Machine-learning estimates, not calculations

an I4/mcm TiSb2 (110)/Ccce AuSn4 (001) junction was studied in estimated r2SCAN+rVV10, where its work of separation W_sep equals 1.64 J/m².

Within estimated r2SCAN+rVV10, a P-31m Ta2N (0001)/P63/mmc Sm (0001) junction is found to have a work of separation W_sep of 3.54 J/m².

Within estimated r2SCAN+rVV10, a Fm-3m SrO (100)/P213 FeSi (110) junction is found to have a work of separation W_sep of 1.07 J/m².

Within estimated r2SCAN+rVV10, a Pm-3m YPd3 (111)/Fm-3m Cu (100) junction is found to have a work of separation W_sep of 3.29 J/m².

P6/mmm AlB2(0001) on I41/a CaWO4(001) was studied in estimated r2SCAN+rVV10 (remark: this method failed a lab check: work of separation), where its work of separation W_sep equals 0.99 J/m².

a P63mc CdS (0001)A/R-3m RbLuS2 (0001) junction was studied in estimated r2SCAN+rVV10, where its work of separation W_sep equals 0.22 J/m².

P-3m1 Ba5Ta4O15(0001) on Fm-3m TmN(100) was studied in estimated r2SCAN+rVV10, where its work of separation W_sep equals 0.58 J/m².

an I4/mcm Nb5Si3 (110)/F-43m ScNiSb (110) junction was studied in estimated r2SCAN+rVV10 (remark: this method failed a lab check: work of separation), where its work of separation W_sep equals 2.76 J/m².

a Pmc21 AlGaN2 (100) [wurtzite (11-20)]/P4/nmm WO3 (001) junction was studied in estimated r2SCAN+rVV10, where its work of separation W_sep equals 1.11 J/m².

Within estimated r2SCAN+rVV10, a Fm-3m Pb (111)/P63/mmc Zn (0001) junction is found to have a work of separation W_sep of 1.01 J/m².

Within estimated r2SCAN+rVV10, a Pm-3m LaMg (100)/Pnma Nb2C (011) junction is found to have a work of separation W_sep of 2.34 J/m².

Within estimated r2SCAN+rVV10, a R-3m CuInO2 (11-20)/P63/mmc WS2 (0001) junction is found to have a work of separation W_sep of 0.51 J/m².

a P63/mmc PtSb (10-10)/P63/mmc K3Bi (10-10) junction was studied in estimated r2SCAN+rVV10 (remark: this method failed a lab check: work of separation), where its work of separation W_sep equals 0.75 J/m².

R-3c Ti2O3(01-12) on Pm-3n Nb3Sn(100) was studied in estimated r2SCAN+rVV10, where its work of separation W_sep equals 2.62 J/m².

Within estimated r2SCAN+rVV10, a R-3m MgCN2 (01-12)/Pnna BiTaO4 (110) junction is found to have a work of separation W_sep of 0.96 J/m².

Fm-3m Pt(111) on P4/mmm BaNb4O6(001) was studied in estimated r2SCAN+rVV10, where its work of separation W_sep equals 2.16 J/m².

a Fd-3m Si (100)/I-42d CdGeAs2 (100) junction was studied in estimated r2SCAN+rVV10, where its work of separation W_sep equals 1.57 J/m².

Within estimated r2SCAN+rVV10, P6/mmm YSi2(10-10) on Pbca PdS2(001) (remark: this method failed a lab check: work of separation) is found to have a work of separation W_sep of 0.8 J/m².

the V-terminated 211 MAX-type V2AlC (0001)/Ir (001) interface was studied in estimated r2SCAN+rVV10 (remark: this method has passed no lab check, and failed one on pairs that react), where its work of separation W_sep equals 6.6 J/m².

a P6/mmm LaGa2 (10-12)/I4/mcm RbN3 (001) junction was studied in estimated r2SCAN+rVV10 (remark: this method failed a lab check: work of separation), where its work of separation W_sep equals 0.77 J/m².

Within estimated r2SCAN+rVV10, P63/mmc Hf(10-11) on Fd-3m Bi2Ir2O7(111) is found to have a work of separation W_sep of 5.63 J/m².

Within estimated r2SCAN+rVV10, a F-43m GaSb (111)A/P-421m BaSe3 (100) junction is found to have a work of separation W_sep of 1.02 J/m².

Within estimated r2SCAN+rVV10, a P-4m2 CdZnTe2 (100) [zincblende (110)]/I4/mmm K2UO4 (001) junction is found to have a work of separation W_sep of 0.25 J/m².

Within estimated r2SCAN+rVV10, a Fm-3m Cu (100)/Fm-3m SrO (100) junction (remark: this method failed a lab check: work of separation) is found to have a work of separation W_sep of 0.92 J/m².

Fm-3m Au(100) on Im-3m Fe(111) was studied in estimated r2SCAN+rVV10, where its work of separation W_sep equals 3.34 J/m².

the tungsten carbide-type MoC (10−10)/TiN (001) interface was studied in estimated r2SCAN+rVV10 (remark: this method has passed no lab check, and failed one on pairs that react), where its work of separation W_sep equals 2.3 J/m².

an Imm2 Cu2GeTe3 (101)/P-3m1 SrMg2Bi2 (0001) junction was studied in estimated r2SCAN+rVV10 (remark: this method failed a lab check: work of separation), where its work of separation W_sep equals 0.71 J/m².

an I41/amd Sn (100)/P6/mmm YCo5 (11-21) junction was studied in estimated r2SCAN+rVV10, where its work of separation W_sep equals 2.86 J/m².

the B-terminated aluminium diboride-type ZrB2 (0001)/Zn (0001) interface was studied in estimated r2SCAN+rVV10 (remark: this method has passed no lab check, and failed one on pairs that react), where its work of separation W_sep equals 2.57 J/m².

Within estimated r2SCAN+rVV10, a Fm-3m Pt (111)/P-3m1 PtTe2 (0001) junction is found to have a work of separation W_sep of 1.85 J/m².

Within estimated r2SCAN+rVV10, a Cmcm SrSn (001)/Fm-3m Cu (111) junction is found to have a work of separation W_sep of 1.74 J/m².

a P63/mmc Nb4AlC3 (0001)/P6/mmm FeSn (10-10) junction was studied in estimated r2SCAN+rVV10, where its work of separation W_sep equals 3.39 J/m².